Estimates, from a fitted model

<!-- La2Ni9Ga ML-estimated shear modulus μ: 57 gigapascals -->